Output of a DFT surrogate for possibly hypothetical materials (not simulated directly):

ML-r2SCAN run on triclinic rubidium magnesium zinc nitride Rb3Mg2ZnN11(010) (space group #2), from the bulk band edges finished: ionization energy = 3.2 eV
ML-r2SCAN run on tetragonal praseodymium arsenate(110) (space group #141), from the bulk band edges (remark: 4f levels left out) finished: ionization energy = 8.0 eV
ML-r2SCAN run on LaSe on SiGe(110) finished: interface energy = 0.8 J/m²
an ML model of a dielectric-dependent hybrid with spin–orbit coupling run on BiLu0.5Al0.5O3/CaSnO3 interface, (001) orientation, at the in-plane lattice constant of Y0.5Bi0.5Sc0.25Lu0.75O3 (remark: this method failed a lab check) finished: hole barrier from the first layer into the second = 1.3 eV
ML-HSE06 with spin–orbit coupling run on GaAs/In0.625Al0.375As0.5625P0.4375 interface, (001) orientation, at the in-plane lattice constant of InP (remark: this method failed a lab check) finished: hole barrier from the first layer into the second = 0.5 eV
ML-r2SCAN+rVV10 and PBEsol+U run on tetragonal strontium manganese telluride Sr4MnTe5 (space group #82) finished: electronic permittivity = 5.4
ML-r2SCAN run on orthorhombic ScTi2Ir2 intermetallic (space group #63), (111) slab finished: surface energy = 2.1 J/m2
ML-r2SCAN run on LaOs3 (space group P63/mmc) finished: shear modulus = 44 GPa
ML-HSE06 run on triclinic barium vanadium telluride BaV8Te21 (space group #2) finished: energy of formation = -0.6 eV/atom
ML-r2SCAN+rVV10 run on rhombohedral SrCaBN2I(11-20) (space group #160) finished: ionization energy = 4.3 eV
ML-r2SCAN+rVV10 run on trigonal Mn2RhPb6 intermetallic (space group #162) finished: energy of formation = 0.0 eV/atom
ML-r2SCAN run on Ge3Sn (space group Cmcm) finished: predicted band gap = 0.0 eV
ML-r2SCAN+U run on Fe2PdF6 (space group P42/mnm) finished: hole mass = 11 m_e
ML-r2SCAN+rVV10 run on monoclinic Ba6Sc2Sn3Te7S8 (space group #11), absolute temperature 300 K finished: isotopically pure lattice thermal conductivity = 0.8 W/(m K)
ML-r2SCAN+rVV10 run on rhombohedral lutetium scandium sulfide Lu3ScS6 (space group #146), temperature: 300 finished: mean lattice thermal conductivity with one isotope of each element at 300 K by the Boltzmann equation in r2SCAN = 5 W/(m K)
ML-r2SCAN run on orthorhombic yttrium indium telluride YInTe3 (space group #36) (remark: without LO-TO splitting) finished: top optical phonon = 193 cm-1